These calculated values have been blurred a little, so none is exact

approximate HSE06 predicts that W on Hf's site next to Y on Hf's site in HfZrO4 (Pc) (an ordered alloy) has a pair binding energy (W_Hf• + Y_Hf′ ⇌ (W_Hf–Y_Hf)×, > 0 is attractive) of 0.42 eV.

approximate HSE06 gives an indium-on-hafnium substitution adjacent to a nitrogen-on-oxygen substitution in monoclinic HfO₂ (P2₁/c) a pair binding energy (In_Hf′ + N_O•• ⇌ (In_Hf–N_O)•, > 0 is attractive) of 0.8 eV.

approximate HSE06 gives a calcium-on-gallium substitution adjacent to an indium-on-gallium substitution in beta-Ga₂O₃ (C2/m) a pair binding energy (Ca_Ga• + In_Ga× ⇌ (Ca_Ga–In_Ga)•, > 0 is attractive) of 0.02 eV.

approximate HSE06 gives a gallium-on-aluminum substitution adjacent to a vacancy on the aluminum sublattice in AlN (remark: Ga_Al–v_Al can rearrange into a lower defect; v_Al can rearrange into a lower defect) a pair binding energy (Ga_Al× + V_Al′′′ ⇌ (Ga_Al–V_Al)′′′, > 0 is attractive) of 0.16 eV.

approximate HSE06 predicts that a carbon-on-sulfur substitution adjacent to a titanium-on-molybdenum substitution in 2H-MoS₂ has a pair binding energy (neutral defects, > 0 is attractive) of 0.26 eV.

approximate HSE06 gives a calcium-on-gallium substitution adjacent to beryllium at an interstitial site in GaN a pair binding energy (neutral defects, > 0 is attractive) of 4.15 eV.

approximate HSE06 gives As on Si's site next to C on Si's site in alpha-quartz SiO2 (P3221) (remark: the host may rearrange around As_Si–C_Si(-1)) a pair binding energy (As_Si′ + C_Si× ⇌ (As_Si–C_Si)′, > 0 is attractive) of 1.44 eV.

approximate HSE06 gives a potassium-on-tin substitution adjacent to hydrogen at an interstitial site in tetragonal SnO a pair binding energy (K_Sn′ + Hᵢ• ⇌ (K_Sn–Hᵢ)×, > 0 is attractive) of 0.49 eV.

approximate HSE06 predicts that an oxygen-on-selenium substitution adjacent to a vacancy on the selenium sublattice in 2H-WSe₂ has a pair binding energy (n-type limit, E_F = E_c, > 0 is attractive) of 0.26 eV.

approximate HSE06 predicts that N on Si's site next to S on Si's site in diamond cubic Si (Fd-3m) has a pair binding energy (neutral defects, > 0 is attractive) of 2.75 eV.

approximate HSE06 gives S on C's site next to Si on C's site in 4H-SiC (P63mc) a pair binding energy (neutral defects, > 0 is attractive) of 0.42 eV.

approximate HSE06 gives a magnesium-on-boron substitution adjacent to a vacancy on the nitrogen sublattice in zincblende BN (remark: v_N can rearrange into a lower defect) a pair binding energy (neutral defects, > 0 is attractive) of 7.34 eV.